Q: What does ML-r2SCAN+rVV10 give for a (001)-oriented TlEr3Te2 surface (space group No. 71)?
A: The E_vac − EF is 3.41 eV.

Q: What does ML-HSE06 + spin-orbit coupling give for the interface of In0.375Al0.625As0.5625Sb0.4375 with GaAs0.25Sb0.75 on a (110) InP substrate (remark: this method failed a lab check)?
A: The conduction band offset of GaAs0.25Sb0.75 with respect to In0.375Al0.625As0.5625Sb0.4375 is -0.13 eV.

Task: estimate the ML-DFT-r2SCAN result for the (110) surface of NiPd2Pt (space group P4/nnc).
Answer: E_vac − EF 5.01 eV

Q: What does ML-DFT-r2SCAN give for PbMg39O40 (space group No. 12)?
A: The high-frequency relative permittivity is 3.18.

Task: estimate the ML-DFT-HSE06 result for CrIn3Ga8Sb12 (space group No. 1).
Answer: predicted energy gap 0.09 eV

Q: What does ML-r2SCAN+rVV10 give for CdPt4S5 (space group I-4m2) (at 300 K)?
A: The isotope-pure lattice thermal conductivity (LTC) is 21.2 W/m·K.

Task: estimate the ML-r2SCAN+U result for LiMnAsO4 (space group I41/a).
Answer: predicted energy gap 2.50 eV

Task: estimate the ML-DFT-HSE06 result for Cs12I2BrCl3F6 (space group I-4).
Answer: predicted energy gap 5.32 eV